Estimates from a network trained on simulations for possibly hypothetical materials

## TaNi2Ga on SiGe(001)
ML-r2SCAN meta-GGA results
interface energy per unit area: 0.6 J/m^2

## Hf₃Rh₅ on InP(110)
ML-r2SCAN meta-GGA results
interface energy per unit area: 0.6 J/m^2

## RhTe on CdS(0001)
ML-r2SCAN meta-GGA results
interface energy per unit area: 0.5 J/m^2

## Ta3Sb on In2AsP(001)
ML-r2SCAN meta-GGA results
interface energy per unit area: 0.5 J/m^2